Predictions of a model fitted to DFT (not first-principles results):

ZnFeRh₂ (space group Fm3̄m, #225) was studied in ML-r2SCAN meta-GGA, where its mean linear thermal expansion at 300 K equals 10 ppm/K.
Au₂₄Pd₃Sn₃Fe (space group P4̄3m, #215) was studied in ML-r²SCAN, quasi-harmonic to first order, where its mean linear thermal expansion at 300 K by r2SCAN equals 18 10⁻⁶/K.
Within ML-r²SCAN, quasi-harmonic to first order, Rh3Al5O12 (space group Ia-3d) is found to have a mean linear thermal expansion at 300 K by r2SCAN of 6 10⁻⁶/K.
AgHf₆As₂ (space group P6̄2m, #189) was studied in ML-r2SCAN meta-GGA, where its mean linear thermal expansion at 300 K equals 9 ppm/K.
SnTlHF₆ (space group P1, #1) was studied in ML-r2SCAN meta-GGA, where its mean linear thermal expansion at 300 K equals 26 ppm/K.
Within ML-r²SCAN, quasi-harmonic to first order, WHf₄C₄N (space group I4/m, #87) is found to have a mean linear thermal expansion at 300 K by r2SCAN of 6 10⁻⁶/K.
Fe9Sn2Ge4C2 (space group I4/mmm) was studied in ML-r²SCAN, quasi-harmonic to first order, where its mean linear thermal expansion at 300 K by r2SCAN equals 14 10⁻⁶/K.
Al₃ZnP₂Se₂ (space group P1, #1) was studied in ML-r2SCAN meta-GGA, where its mean linear thermal expansion at 300 K equals 7 ppm/K.
Within ML-r²SCAN, quasi-harmonic to first order, GdGaO₄ (space group Cmmm, #65) is found to have a mean linear thermal expansion at 300 K by r2SCAN of 8 10⁻⁶/K.
titanium monoxide (space group Pmmn, #59) was studied in ML-r²SCAN+U, where its mean linear thermal expansion at 300 K equals 8 ppm/K.
Sn₂Ti₂B₃ (space group P3̄m1, #164) was studied in ML-r²SCAN+rVV10, quasi-harmonic to first order, where its mean linear thermal expansion at 300 K by r2SCAN equals 10 10⁻⁶/K.
Within ML-r²SCAN, quasi-harmonic to first order, Ru7P3 (space group P63mc) is found to have a mean linear thermal expansion at 300 K by r2SCAN of 7 10⁻⁶/K.
Within ML-r²SCAN, quasi-harmonic to first order, Ta₂Zn₃O₈ (space group Cmce, #64) is found to have a mean linear thermal expansion at 300 K by r2SCAN of 6 10⁻⁶/K.
Within ML-r2SCAN meta-GGA, CoVB₂O₆ (space group R3̄, #148) is found to have a mean linear thermal expansion at 300 K of 6 ppm/K.
Within ML-r²SCAN, quasi-harmonic to first order, TiFe3Ga3 (space group R-3m) is found to have a mean linear thermal expansion at 300 K by r2SCAN of 13 10⁻⁶/K.
Within ML-r2SCAN meta-GGA, Fe₄WTi (space group F4̄3m, #216) is found to have a mean linear thermal expansion at 300 K of 8 ppm/K.